# Learned estimates of DFT results for real and hypothetical materials

BaGa2Sb2 in R-3m
functional: ML-r2SCAN+rVV10
predicted band gap: 0.00 eV

Ba2MgOsO6 in Immm
functional: ML-r2SCAN meta-GGA
ωp: 1.22 eV

Rb4CuSb2P in P21/m
functional: ML-r2SCAN meta-GGA
electronic dielectric constant: 6.13

YCu3Si6Ag3 in P4mm
functional: ML-r2SCAN meta-GGA
predicted band gap: 0.00 eV

GaAl2N3 in Cc, N vacancy, in the growth that favours it most
functional: ML-r2SCAN with HSE06 band edges
remark: further charges may be stable
formation energy for EF in the middle of the band gap: 2.49 eV

CuTiTeO6 in C2/c
functional: ML-HSE06 hybrid DFT
predicted band gap: 3.46 eV

CaLu6PtO12 in R3
functional: ML-HSE06 hybrid DFT
predicted band gap: 4.22 eV

amorphous Si40Y32Al28 oxynitride with 20% N
functional: ML-r2SCAN+rVV10
remark: a learned potential made the glass
energy of formation from the elements: -2.93 eV/atom